| Crystal | Symmetry | System | Functional | Remark | Result |
|---|---|---|---|---|---|
| Yb3Nb on amorphous HfO2 | - | - | ML-DFT (r2SCAN) | a learned potential made the glass; this method failed a lab check | effective work function (EWF) 3.3 eV |
| Cu2Ga2SeS3 | C2 | C on S's site | ML-DD-RSH-CAM | further charges may be stable | E(0/-1) - E<sub>VBM</sub> 1.1 eV |